A fitted model's guesses for real and hypothetical materials (not first-principles results):

| compound | symmetry | case | method | remark | result |
|---|---|---|---|---|---|
| Ni2ZnO2 | I4/mmm | - | ML-r²SCAN | - | resistivity ρ at 300 K 22.9 micro-ohm cm |
| Ba2Mo2C3N3 | #156 | - | ML-r²SCAN | - | enthalpy of formation -0.54 eV/atom |
| Ba3TeO6 | #225 | - | ML-r²SCAN | - | valence-band hole effective mass 2.90 m₀ |
| SrAu2(SO4)4 | P2221 | at 300 K | ML-r²SCAN | - | lattice thermal conductivity κl in the absence of isotopic disorder 1.15 W/mK |
| amorphous Ge18As9S73 | - | - | ML-r2SCAN+D3 | a learned potential made the glass | predicted band gap excluding tail states 2.42 eV |
| In0.6875Al0.3125P/AlAs0.125P0.875 on InP(001) | - | - | ML-HSE06 + spin-orbit coupling | this method failed a lab check | band offset VBM(In0.6875Al0.3125P) − VBM(AlAs0.125P0.875) 0.04 eV |
| La7MgCuAg7Pd8 | #107 | - | ML-HSE | - | predicted band gap 0.00 eV |
| Ti2O5 | #14 | v_Ti^× center, Ti-rich regime | ML-r²SCAN | - | energy of formation 13.02 eV |